Please note that all values here are machine-learned estimates of the indicated method's results, not actual calculations or measurements. Some random noise has been added.

We report the ML-HSE06 neutral complex binding energy for substitutional Li on the Mo site and Na at a site normally held by Mo on neighbouring sites in monolayer MoSe2 as 1.21 eV.
Based on ML-HSE06, the binding energy (separated minus paired, all defects neutral) for the nearest-neighbour configuration of one Sc atom in place of a host W atom and an adsorbed Mn atom in monolayer WS2 is estimated at about 2.48 eV.
Note that the ML-HSE06 pair dissociation energy (energy needed to split the neutral pair into isolated neutral defects) for a defect pair in WSe2 (P63/mmc) with a single Ru interstitial next to the Mo_i defect is 1.5 eV.
With the ML-HSE06 functional, the neutral complex binding energy for one Al atom in place of a host La atom and an extra Zr atom between lattice sites in adjacent positions in the hexagonal La2O3 lattice works out to 1.5 eV.
What does ML-HSE06 give for the pair binding energy of a defect pair in monolayer WS2 with one Se atom in place of a host S atom next to Mg on the W sublattice (remark: all defects neutral)? 0.93 eV.
Note that the ML-HSE06 neutral-pair binding energy (positive when the pair is more stable than its separate neutral parts) for As occupying one Mo site as a nearest neighbour of a single Cr atom replacing Mo in bulk 2H-MoS2 is 0.09 eV.
Within the ML-HSE06 approximation, the pair binding strength (energy by which the neutral pair lies below its separate neutral constituents) for Cr occupying one Mo site next to Nb substituting for Mo in monolayer MoS2 takes the value 0.58 eV.
System: the first-neighbour pair formed by substitutional Bi on the Ca site and the vanadium interstitial in fluorite CaF2; functional: ML-HSE06; defect-pair binding energy (all species neutral, positive for attraction): -0.19 eV.
